Estimated by a model fitted to DFT

- α-Al2O3 in R-3c, Fe on Al's site next to S on O's site: estimated DFT-HSE06 binding energy (positive if they attract) (between neutral defects) 0.61 eV
- monoclinic zirconium(IV) oxide in P21/c, Cu substituting for Zr neighboring Y substituting for Zr (Cu_Zr–Y_Zr): surrogate DFT-HSE06 binding energy (positive if they attract) (Cu_Zr(+1) + Y_Zr(0) → Cu_Zr–Y_Zr(+1)) 1.04 eV
- HfZrO4 (hafnium zirconate) in Pc, Ag substituting for Hf neighboring Al substituting for Hf (Ag_Hf–Al_Hf), an ordered alloy: surrogate DFT-HSE06 binding energy (positive if they attract) (Ag_Hf(-1) + Al_Hf(0) → Ag_Hf–Al_Hf(-1)) 1.22 eV
- baddeleyite-type hafnium(IV) oxide, Na substituting for Hf neighboring Ni in an interstitial position (Na_Hf–Ni_i): estimated DFT-HSE06 binding energy (positive if they attract) (Na_Hf(-3) + Ni_i(+1) → Na_Hf–Ni_i(-2)) 1.65 eV
- zinc-blende carborundum, Be substituting for Si neighboring Ti substituting for C (Be_Si–Ti_C): ML-predicted DFT-HSE06 binding energy (positive if they attract) (Be_Si(-1) + Ti_C(0) → Be_Si–Ti_C(-1)) 2 eV
- bixbyite diindium trioxide in Ia-3, W substituting for In neighboring N in an interstitial position (W_In–N_i): ML-DFT-HSE06 binding energy (positive if they attract) (Fermi level at the conduction band's bottom) 2.31 eV
- rutile titanium(IV) oxide in P42/mnm, La substituting for Ti neighboring Mg substituting for Ti (La_Ti–Mg_Ti): estimated DFT-HSE06 binding energy (positive if they attract) (La_Ti(0) + Mg_Ti(0) → La_Ti–Mg_Ti(0)) 0.64 eV
- wurtzite GaN in P63mc, Cu on Ga's site next to interstitial Cl: ML-predicted DFT-HSE06 binding energy (positive if they attract) (Cu_Ga(-2) + Cl_i(+1) → Cu_Ga–Cl_i(-1)) 1.97 eV